Estimates, from a fitted model

Table. ML-estimated hardness H [GPa].
La2HoTaO7 (lanthanum holmium tantalum oxide) 7.6
GdP6 (gadolinium phosphide) 5.3
PdCO3 4.8
MgS1.94N0.06 4.0
intermetallic TmTi4Al8 5.5
Rh0.9487Co0.0293Ru0.026Pt0.006Ni0.006As 7.3
CuGdHgS3 (copper gadolinium mercury sulfide) 1.9
Ti0.7Hf0.3C 27
Tb0.8La0.2RhIn5 2.2
TaMnNbMoPt 8
Hf2YC (hafnium yttrium carbide) 4.9
Ca3S2O9 2.8
Bi0.73Sb2.19Te1.01Pb0.02Se1.73S0.32 0.9
intermetallic Hf2.48Ni2Sn0.52 9
CoNiTeAu 2.6
Mo0.21V0.79C 28
intermetallic TmNb6K8 0.67
intermetallic AlV2 4.4
La2CoS4 (lanthanum cobalt sulfide) 3.3
CrNiSe 4.0
Ti0.8W0.2C (titanium tungsten carbide) (Fm-3m) 34
Mo5Ga3 8
Tm2Lu5SiIr 3.8
intermetallic Al2.8785Ga0.05Ni2.0495Fe0.022 14